Machine-learning estimates, not calculations

{"compound": "monoclinic gallium sesquioxide", "system": "S-Mo pair (S_O–Mo_Ga)", "method": "surrogate HSE06", "binding energy (positive if they attract) (Mo_Ga(+1) + S_O(0) → Mo_Ga–S_O(+1)) [eV]": -0.03}
{"compound": "4H-carborundum", "space_group": "P63mc, no. 186", "system": "Fe-Bi pair (Fe_i–Bi_Si)", "method": "estimated HSE06", "binding energy (positive if they attract) (Bi_Si(-1) + Fe_i(0) → Bi_Si–Fe_i(-1)) [eV]": 0.47}
{"compound": "bixbyite In2O3", "space_group": "Ia-3", "system": "La on In's site next to Zn on In's site", "method": "estimated HSE06", "binding energy (positive if they attract) (La_In(0) + Zn_In(+1) → La_In–Zn_In(+1)) [eV]": 0.52}
{"compound": "wurtzite GaN", "space_group": "P63mc", "system": "Ca on Ga's site next to interstitial N", "method": "ML-estimated HSE06", "binding energy (positive if they attract) (Ca_Ga(-1) + N_i(+1) → Ca_Ga–N_i(0)) [eV]": 0.91}
{"compound": "monoclinic ZrO2", "space_group": "P21/c", "system": "interstitial Cu next to interstitial N", "method": "ML-estimated HSE06", "binding energy (positive if they attract) (Fermi level at mid-gap) [eV]": 0.84}
{"compound": "θ-aluminum(III) oxide", "space_group": "C2/m, no. 12", "system": "vacancy-C pair (V_Al–C_O)", "method": "ML-HSE06", "binding energy (positive if they attract) (C_O(+2) + v_Al(-2) → C_O–v_Al(0)) [eV]": 5.6}
{"compound": "quartz (silicon(IV) oxide)", "space_group": "P3221, no. 154", "system": "complex of a vanadium interstitial defect and a vanadium interstitial defect", "method": "ML-predicted HSE06", "binding energy (positive if they attract) (vanadium_i(0) + vanadium_i(0) → vanadium_i–vanadium_i(0)) [eV]": 1.7}
{"compound": "monoclinic hafnium(IV) oxide", "system": "vacancy-Y pair (V_Hf–Y_Hf)", "method": "ML-estimated HSE06", "binding energy (positive if they attract) (Fermi level at the conduction band's bottom) [eV]": -0.62}